Formula & Space group & Theory & Energy separation between the two highest valence bands [eV] \\
\hline
Y2SbO5 & P21/c & ML-r2SCAN+rVV10 & 0.001 \\
Ge$_2$H$_8$NNaO$_6$P$_2$ & P-1, triclinic & ML-r2SCAN+rVV10 & 0.056 \\
C$_{16}$H$_{32}$O$_4$ & P-1, triclinic & ML-r2SCAN+rVV10 & 0.069 \\
HI$_9$InScSn & P-1, triclinic & ML-r2SCAN+rVV10 & 0.031 \\
C$_6$H$_8$CdClO$_3$Nb & C2/c, monoclinic & ML-r2SCAN+rVV10 & 0.002 \\
GeMg$_4$Si & P4/mmm, tetragonal & ML-r²SCAN & 0.000 \\
Mo2AsS3 & P3m1 & ML-r2SCAN+rVV10 & 0.350 \\
bismuth tin tantalum oxide (BiSnTaO$_6$) & P312, trigonal & ML-r²SCAN & 1.295 \\